Properties predicted by machine learning for materials that may not exist:

Within ML-r2SCAN meta-GGA, SiNi2In2 (space group Pnma) is found to have an interband ε2 (0.75 eV) of 37.4.
Within ML-r2SCAN meta-GGA, Sc4SiTe2S (space group P2/m) is found to have an interband ε2 (0.75 eV) of 6.3.
Ca3Co7Ag2 (space group R-3m) was studied in ML-r2SCAN meta-GGA, where its interband ε2 (0.75 eV) equals 47.9.
Within ML-r2SCAN meta-GGA, HfTaRu4 (space group Imma) is found to have an interband ε2 (0.75 eV) of 61.
Within ML-r2SCAN meta-GGA, Mg5Co6Sn (space group Cmcm) is found to have an interband ε2 (0.75 eV) of 38.0.
Within ML-r2SCAN meta-GGA, Ca4Rh7Bi6 (space group Im-3m) is found to have an interband ε2 (0.75 eV) of 45.9.
Ca4Pt2Ag5 (space group P2/m) was studied in ML-r2SCAN meta-GGA, where its interband ε2 (0.75 eV) equals 33.6.
La3Al7Pt2Au2 (space group C2/m) was studied in ML-r2SCAN meta-GGA, where its interband ε2 (0.75 eV) equals 44.4.
Within ML-r2SCAN meta-GGA, SrMgZn2Si (space group Imm2) is found to have an interband ε2 (0.75 eV) of 13.1.
Zr10RhBi5 (space group I422) was studied in ML-r2SCAN meta-GGA, where its interband ε2 (0.75 eV) equals 51.1.
BaSrPr2ZrSc (space group P4/mmm) was studied in ML-r2SCAN meta-GGA, where its interband ε2 (0.75 eV) equals 44.8.
Cu5TiIr6 (space group Cmmm) was studied in ML-r2SCAN meta-GGA, where its interband ε2 (0.75 eV) equals 76.
Ba3Ge5 (space group P4/mmm) was studied in ML-r2SCAN meta-GGA, where its interband ε2 (0.75 eV) equals 18.6.
Co5Ni3 (space group Pcc2) was studied in ML-r2SCAN meta-GGA, where its interband ε2 (0.75 eV) equals 44.4.
Within ML-r2SCAN meta-GGA, Nb5As4Te (space group P4/mmm) is found to have an interband ε2 (0.75 eV) of 42.0.
Within ML-r2SCAN meta-GGA, SmCoRh4 (space group Cmcm) is found to have an interband ε2 (0.75 eV) of 75.
Within ML-r2SCAN meta-GGA, BaRuAgP (space group P4/nmm) is found to have an interband ε2 (0.75 eV) of 27.0.
Within ML-r²SCAN+rVV10, AuCrTe2 (space group R-3m) is found to have an interband ε2 (0.75 eV) of 1.01.
Within ML-r2SCAN meta-GGA, Y2MgNb2Sn6Mo (space group P4/mmm) is found to have an interband ε2 (0.75 eV) of 40.1.
Within ML-r2SCAN meta-GGA, MoMn2Rh5 (space group I4/mmm) is found to have an interband ε2 (0.75 eV) of 86.
Ba2Ni6InSb (space group C2/m) was studied in ML-r2SCAN meta-GGA, where its interband ε2 (0.75 eV) equals 43.7.
Within ML-r2SCAN meta-GGA, Cs8Zr9Sc8Ga3 (space group I4/mmm) is found to have an interband ε2 (0.75 eV) of 31.6.
Within ML-r2SCAN meta-GGA, SrAg2Ga3 (space group P6/mmm) is found to have an interband ε2 (0.75 eV) of 27.2.
Within ML-r2SCAN meta-GGA, Y9Zn12Cr3Ag4Ge16 (space group F-43m) is found to have an interband ε2 (0.75 eV) of 25.3.
Within ML-r2SCAN meta-GGA, LaTaRh6 (space group P4/mmm) is found to have an interband ε2 (0.75 eV) of 44.2.
Within ML-r2SCAN meta-GGA, Ni21In2P6 (space group Fm-3m) is found to have an interband ε2 (0.75 eV) of 55.
Within ML-r2SCAN meta-GGA, Rh4AgGa3 (space group Cmmm) is found to have an interband ε2 (0.75 eV) of 24.9.
Within ML-r2SCAN meta-GGA, TiCuGa5 (space group P4/mmm) is found to have an interband ε2 (0.75 eV) of 52.
Within ML-r2SCAN meta-GGA, ScRhIn2 (space group Cmcm) is found to have an interband ε2 (0.75 eV) of 32.5.
Within ML-r2SCAN meta-GGA, MgPd (space group P4/mmm) is found to have an interband ε2 (0.75 eV) of 17.2.
Sr3Cu (space group Cmcm) was studied in ML-r²SCAN+rVV10, where its interband ε2 (0.75 eV) equals 40.5.
Within ML-r2SCAN meta-GGA, Ta2Ni3Cu (space group P4mm) is found to have an interband ε2 (0.75 eV) of 24.1.